# ML estimates for real and hypothetical materials (not calculations)

Calculations on the MoP(10$\bar{1}$0) [P$\bar{6}$m2]/GaPO$_4$(0001) [P3$_1$21] contact with ML-r2SCAN+rVV10 with HSE06 band edges (remark: this method failed a lab check) yield a Schottky barrier to the conduction band of 2.7 eV.
Calculations on Fm-3m Ca(110) on P2/c InTaO4(010) with ML-r2SCAN+rVV10 with HSE06 band edges (remark: this method failed a lab check) yield a Schottky barrier to the conduction band of 0.9 eV.
Calculations on I4/mmm In(110) on I41/a SrZnF4(001) with ML-r2SCAN+rVV10 with HSE06 band edges (remark: this method failed a lab check) yield a Schottky barrier to the conduction band of 1.4 eV.
Calculations on the ScB$_2$(0001) [P6/mmm]/GaN(0001)A [P6$_3$mc] contact, fit 3 with ML-r2SCAN+rVV10 with HSE06 band edges (remark: this method failed a lab check) yield a Schottky barrier to the conduction band of 1.3 eV.